Properties predicted by machine learning (not calculations)

Ni9GaGe2 (space group P4/mmm) / ML-r²SCAN / Drude plasma frequency: 2.07 eV
CoPt2S4 (space group P2/m) / ML-r²SCAN / ε(0): 19.8
monoclinic Cr2 Li1 Te4 (space group C2/m) / ML-r²SCAN / Drude plasma frequency: 2.52 eV
orthorhombic Hg3 Tl1 (space group Cmcm) / ML-r²SCAN / Drude plasma frequency: 5.81 eV
K2VAs2 (space group Ibam) / ML-r²SCAN / effective mass of holes: 0.97 m_0
ZnSb2O6(101) deposited on KTaO3(110) / ML-r2SCAN+rVV10 with HSE06 band edges / ΔE_v (ZnSb2O6 relative to KTaO3): -0.38 eV
omega-phase Ti, dilute solid solution of magnesium / ML-r²SCAN / enthalpy of solution from the pure element: 0.72 eV
monoclinic Ge1 Na2 O4 Zn1 (space group Pc) / ML-r2SCAN+rVV10 (remark: without LO-TO splitting) / top zone-centre optical mode: 761 cm-1